Surrogate-model predictions

Calculations on a film of FeCo(110) [Pm-3m] on Ni2Si(100) [Pnma] with ML-r2SCAN+rVV10 yield a work of separation per unit area of 4.2 J m-2.
Calculations on a film of TiAl(110) [P4/mmm] on CsPbCl3(110) [Pm-3m] with ML-r2SCAN+rVV10 (remark: this method failed a lab check: work of separation) yield a work of separation per unit area of 0.66 J m-2.
With ML-r2SCAN+rVV10, we obtain for a film of TiTc(111) [Pm-3m] on Co(111) [Fm-3m] a work of separation per unit area of 4.2 J m-2.
With ML-r2SCAN+rVV10, we obtain for Fdd2 PtF4(010) on R-3 NaBiO3(0001) a work of separation per unit area of 0.72 J m-2.
With ML-r2SCAN+rVV10, we obtain for a film of CuS2(100) [Pa-3] on AgAlS2(101) [I-42d] (remark: this method failed a lab check: work of separation) a work of separation per unit area of 0.42 J m-2.
Calculations on a film of TbHg(100) [Pm-3m] on Ca2ZnN2(001) [I4/mmm] with ML-r2SCAN+rVV10 (remark: this method failed a lab check: work of separation) yield a work of separation per unit area of 2.38 J m-2.
With ML-r2SCAN+rVV10, we obtain for a film of Mo(100) [Im-3m] on RuO2(100) [P42/mnm] a work of separation per unit area of 4.03 J m-2.
Calculations on a film of Au(100) [Fm-3m] on Bi2Ir2O7(100) [Fd-3m] with ML-r2SCAN+rVV10 yield a work of separation per unit area of 1.15 J m-2.
With ML-r2SCAN+rVV10, we obtain for a film of Ti2C(100) [Fd-3m] on CoCr2O4(100) [Fd-3m] (remark: this method failed a lab check: work of separation) a work of separation per unit area of 3.9 J m-2.
With ML-r2SCAN+rVV10, we obtain for a film of SrZrO3(110) [Pm-3m] on BaPbO3(100) [Imma] a work of separation per unit area of 2.95 J m-2.
With ML-r2SCAN+rVV10, we obtain for the Y2SiO5(001) (X2 oxyorthosilicate type)–Pt(001) interface (remark: this method failed a lab check: a work of adhesion's change between two substrates) an interface separation energy of 1.16 J m-2.
With ML-r2SCAN+rVV10, we obtain for P63/mmc Er(0001) on C2/m Ni3Sn4(100) a work of separation per unit area of 3.35 J m-2.